| Crystal | Method | Ec − EF at the interface [eV] |
|---|---|---|
| AgMg(110) on a TiO2-terminated BaTiO3(001) substrate | ML-r²SCAN+rVV10 with HSE06 band edges | -0.07 |